Predictions of a model fitted to DFT for real and hypothetical materials (not calculations)

compound; space group; system; theory; result
SrNbO3; I4/mcm; (102) surface; an ML model of the study of adsorption in HSE06+D4 (starting from r²SCAN's structures); HSE06-D4 adsorption energy of OH -2.45 eV
UCr4N4; I4/m; (130) surface; ML-DFT (r2SCAN); chlorine adsorption energy calculated with the r²SCAN functional -2.19 eV
Pa3Ru7P4; No. 12; (001) surface; ML-RPBE; DFT (RPBE) adsorption energy for N* -1.06 eV
YIrTeS2; No. 62; (201) surface; an ML model of the study of adsorption in HSE06 (starting from r²SCAN+rVV10's structures); E_ads of CO (HSE06) -1.80 eV
ScNiIr; Imma; (101) surface; ML-RPBE; DFT (RPBE) adsorption energy for H* -0.66 eV
AgNbS2; No. 186; (10-12) surface; ML-RPBE; DFT (RPBE) adsorption energy for H* -0.31 eV
Ag4Tm2O5; No. 52; (100) surface; an ML model of the study of adsorption in HSE06 (starting from r²SCAN's structures); H adsorption energy (HSE06) -0.80 eV
In8BiAs7; F-43m; (111) surface; ML-DFT (r2SCAN); r2SCAN Ead(NH3) -0.89 eV
Ca3Ni4Zn4; No. 217; (211) surface; an ML model of the study of adsorption in HSE06 (starting from r²SCAN's structures); N adsorption energy (HSE06) -0.74 eV
Sb2Te; No. 62; (100) surface; ML-RPBE; DFT (RPBE) adsorption energy for H* 0.64 eV
V6MoCo; No. 123; (100) surface; ML-DFT (r2SCAN); hydrogen adsorption energy calculated with the r²SCAN functional -1.09 eV
CaLaAg2O4; No. 123; (110) surface; ML-RPBE; DFT (RPBE) adsorption energy for O* 2.36 eV
CrIrO4; No. 109; (110) surface; an ML model of the study of adsorption in HSE06 (starting from r²SCAN's structures); H adsorption energy (HSE06) -1.70 eV
MgSn2V3; No. 44; (101) surface; ML-RPBE; OH adsorption energy using the revised PBE functional of Hammer, Hansen and Nørskov -1.51 eV
Ba2TiSiP4; No. 12; (110) surface; an ML model of the study of adsorption in HSE06 (starting from r²SCAN's structures); S adsorption energy (HSE06) -1.10 eV
Ag3VS4; No. 15; (31-2) surface; ML-RPBE; DFT (RPBE) adsorption energy for O* 1.58 eV
Nb4AgZn; P4/mcc; (211) surface; ML-DFT (r2SCAN); hydrogen adsorption energy calculated with the r²SCAN functional -1.10 eV
SbTe2; C2/m; (001) surface; ML-RPBE; DFT (RPBE) adsorption energy for S* 0.69 eV
BaGa4; I4/mmm; (112) surface; ML-DFT (r2SCAN); oxygen adsorption energy calculated with the r²SCAN functional -0.88 eV
YMg5Ni; No. 63; (001) surface; an ML model of the study of adsorption in HSE06 (starting from r²SCAN's structures); Cl adsorption energy (HSE06) -2.25 eV
Hf6RhGa; No. 200; (100) surface; ML-RPBE; CO adsorption energy using the revised PBE functional of Hammer, Hansen and Nørskov -2.74 eV
Sn4P3Au2O3; No. 71; (107) surface; ML-RPBE; DFT (RPBE) adsorption energy for C* 3.59 eV
Sr2InCu; Pnma; (100) surface; an ML model of the study of adsorption in HSE06 (starting from r²SCAN's structures); Cl adsorption energy (HSE06) -2.88 eV
Mn5Nb2SiO12; No. 148; (0001) surface; an ML model of the study of adsorption in HSE06+D4 (starting from r²SCAN's structures); HSE06-D4 adsorption energy of OH 0.24 eV